Estimated by a model fitted to DFT

We ran ML-estimated r2SCAN+rVV10 on ThSe(100) deposited on Nb3Au(100) and found that its interface separation energy is 2.27 J m-2.
When Rh(110) deposited on Ca(100) is calculated with ML-estimated r2SCAN+rVV10, the interface separation energy is 3.4 J m-2.
When Pm-3m VRh3(110) on P4/nmm LaCuOSe(101) is calculated with ML-estimated r2SCAN+rVV10 (remark: this method failed a lab check: work of separation), the interface separation energy is 2.1 J m-2.
When MnGa(001) deposited on CaMg2As2(0001) is calculated with ML-estimated r2SCAN+rVV10 (remark: this method failed a lab check: work of separation), the interface separation energy is 1.46 J m-2.
When ScSe(100) deposited on Au(100) is calculated with ML-estimated r2SCAN+rVV10, the interface separation energy is 1.85 J m-2.
When Ni3Sn4(100) deposited on SnO(001) is calculated with ML-estimated r2SCAN+rVV10 (remark: this method failed a lab check: work of separation), the interface separation energy is 1.17 J m-2.
When Cu(111) on an IrSi(011) substrate is calculated with ML-estimated r2SCAN+rVV10 (remark: this method has passed no lab check, and failed one on pairs that react), the work of interfacial separation per unit area is 3.15 J m-2.
We ran ML-estimated r2SCAN+rVV10 on SrAgP(10-14) deposited on CsAu(110) and found that its interface separation energy is 0.77 J m-2.
When BaZrO3(100) deposited on MnF2(110) is calculated with ML-estimated r2SCAN+rVV10, the interface separation energy is 0.97 J m-2.
We ran ML-estimated r2SCAN+rVV10 on FePt(001) deposited on Bi3Se4(0001) and found that its interface separation energy is 2.57 J m-2.
When I4/mmm CaO2(001) on Fm-3m CsF(100) is calculated with ML-estimated r2SCAN+rVV10, the interface separation energy is 0.36 J m-2.
We ran ML-estimated r2SCAN+rVV10 on PdCoO2(0001) deposited on Zr5Al3C(0001) and found that its interface separation energy is 5.33 J m-2.